# Values estimated by a neural network for known or invented materials (not calculations)

Task: estimate the ML-HSE06 hybrid DFT result for K3La2Y4Tl3Se12 (P-1).
Answer: estimated band gap 2.39 eV

Q: What does ML-HSE06 hybrid DFT give for the aluminum hafnium selenide Al2HfSe5 (#62)?
A: The estimated band gap is 1.86 eV.

Task: estimate the ML-HSE06 hybrid DFT result for ordered Na0.125Li0.875AgGeO2 (#5).
Answer: estimated band gap 0.82 eV

Q: What does ML-HSE06 hybrid DFT give for the potassium plutonium oxide K3PuO4 (#65)?
A: The estimated band gap is 3.04 eV.